Values estimated by a neural network:

compound, space group, functional, remark, result
a-Te15.5Ti11.5Al9O57N7, -, ML-hybrid DFT (HSE06), a learned potential made the glass, estimated band gap including tail states 3.24 eV
C16H10BrLaO2, P-1, ML-r²SCAN+rVV10, -, estimated band gap 2.64 eV
"VIr on top of Si(110), with Hf segregation", -, ML-r²SCAN with HSE06 band edges, this method failed a lab check, ΦBn 0.54 eV
"a-S-Te-Ge (18 at.% Te and 15 at.% Ge, balance S)", -, ML-DFT (r2SCAN), a learned potential made the glass, static dielectric constant 8.7